Rough figures, taken from calculations and perturbed at random

Crystal; Symmetry; Case; Functional; Remark; Result
low quartz (SiO2); -; B in place of one Si atom; approximate HSE06; -; transition level above valence band (+1/0) -0.28 eV
monoclinic HfO2; -; Zr-on-Hf substitution as a nearest neighbour of the Mg_Hf substitutional defect; approximate HSE06; -; ε(0/-2) above the valence band maximum 1.01 eV
4H-SiC; -; As_Si-N_C pair; approximate HSE06; -; +1/0 ionization level above the VBM 1.17 eV
m-ZrO2; -; Al at a Zr site next to Hf at a Zr site; approximate HSE06; the host may rearrange around Al_Zr–Hf_Zr(+1); position of the +1/0 level above the VBM 1.24 eV
bixbyite In2O3; Ia-3; N_O-F_i pair; approximate HSE06; "N_O–F_i(0) can rearrange into a lower defect; the host may rearrange around N_O–F_i(0); N_O–F_i can rearrange into a lower defect"; 0/-1 thermodynamic level (from VBM) 2.23 eV
HfZrO4; Pc; Ga on Hf's site next to Ti on Hf's site, an ordered alloy; approximate HSE06; -; ε(-2/-3) above the valence band maximum 5.63 eV
alpha-Al2O3; R-3c; Mg on Al's site next to Zr on Al's site; approximate HSE06; -; transition level above valence band (+1/0) 0.38 eV
wurtzite AlN; -; nearest-neighbour pair of C at a site normally held by N and the Li_Al substitutional defect; approximate HSE06; "C_N–Li_Al(+2) has rearranged away from the named sites; C_N–Li_Al can rearrange into a lower defect"; +2/-1 level, VBM-referenced 2.01 eV